This document contains no calculations or measurements, only machine-learned estimates of what each named method would give. Some random noise has been added.

The ML-estimated r2SCAN+rVV10 result for the work of separation (relaxed separated slabs minus the joined interface, per unit area, with the impurity on its preferred side) of aluminium diboride-type YB2(10-11) covered first with an amount of S equivalent to 0.17 ML and then with Be(0001) (remark: this method has passed no lab check, and failed one on pairs that react) is about 0.71 J/m2.
In ML-estimated r2SCAN, the minimum segregation energy (interface minus semiconductor interior, at the most favourable site) associated with B occupying one Si site at the Si(111) face beneath a layer of PtSn (relaxed from COD 1539840) (remark: an idealized interface) is about -0.64 eV.
Next is Pd(001) on cubic perovskite-type SrMoO3(110) with a sheet density of 3.4e14 H atoms per cm² between them (remark: this method has passed no lab check, and failed one on pairs that react), where ML-estimated r2SCAN+rVV10 puts the work of separation (relaxed, with the impurity staying on whichever surface gives the lower energy) at about 1.7 J/m².
According to ML-estimated r2SCAN, the best-site segregation energy for C occupying one Si site in the interfacial region of VN/Si(110) (remark: an idealized interface) equals -0.51 eV.
Within ML-estimated HSE06, the binding energy (neutral pair relative to its separate neutral parts, positive if bound) for the Si_O substitutional defect and Zr at an interstitial site in adjacent positions in the fluorite CeO2 lattice comes to about 0.7 eV.
We report the ML-estimated r2SCAN segregation energy (negative when the best interface site is more stable than a site inside the semiconductor) for Zn on Si(001) with an extra Fe atom between lattice sites at the interface (remark: an idealized interface) as about -1.3 eV.
Density functional theory with ML-estimated r2SCAN+rVV10 puts the interfacial work of separation for the TiN(001)/LiTaO3(11-20) (lithium niobate structure) interface after the addition of F at 12.3 atoms per nm² (remark: this method failed a lab check: a work of adhesion's change between two substrates) at 1.06 J/m2.
In this work, the segregation energy (minimum dopant energy over interface sites minus its energy within the semiconductor) for La4Rh3 on Si(111) with a substitutional Sb atom at the interface (remark: an idealized interface) at the ML-estimated r2SCAN level is -1.4 eV.
Turning to Ir(111) in contact with ZnGa2O4(001) (spinel structure) across an interface containing 8.0e14 atoms/cm² of H (remark: not checked against measurements), the ML-estimated r2SCAN film-substrate work of separation (including relaxation, with the impurity remaining on the surface where it is more stable) amounts to 0.50 J/m2.
Here the interfacial segregation energy (energy at the preferred interface site, taking the semiconductor interior as zero) for one F atom in an interstitial position in the interfacial region of Ni2Ga3 (relaxed from COD 7221118)/Si(001) (remark: an idealized interface) is given by ML-estimated r2SCAN as -1.5 eV.
For the first-neighbour pair formed by interstitial C and one Sr atom in place of a host Ge atom in SiGe, ordered as zinc blende (the real alloy is random), the pair binding energy (energy of the isolated neutral defects minus that of the neutral pair) expected from ML-estimated HSE06 is 1.5 eV.
The ML-estimated HSE06 defect binding energy (pair and separate parts all uncharged, positive means bound) for a single Cl interstitial and an extra Ag atom between lattice sites on neighbouring sites in ZnO (P63mc) is 2.8 eV.
For reference, the ML-estimated HSE06 pair dissociation energy (energy needed to split the neutral pair into isolated neutral defects) for a pair of adjacent defects in silicon comprising substitutional Mn and Co at a site normally held by Si is 1.6 eV.
In this work, the neutral-pair binding energy for Cr at a site normally held by Ge adjacent to the P_Ge substitutional defect in germanium at the ML-estimated HSE06 level is about 1.83 eV.
Within ML-estimated r2SCAN, the segregation energy per dopant atom for substitutional As on the Ge site at the junction of Tl and Ge(001) (remark: an idealized interface) comes to -1.5 eV.
The ML-estimated r2SCAN number for the segregation energy per dopant atom of one Mo atom in an interstitial position at the junction of Ta5B6 and Si(110) (remark: an idealized interface) is -1.36 eV.
